Machine-learning estimates, not calculations

When Se on O's site next to Sn on Hf's site in monoclinic HfO2 [P21/c] is calculated with estimated HSE06, the pair binding energy for neutral pair from neutral constituents (energy released on pairing) is 0.61 eV.
When N interstitial migration in silicon carbide [F-43m] (3C, q = -1) is calculated with surrogate r2SCAN, the migration barrier is 2.2 eV.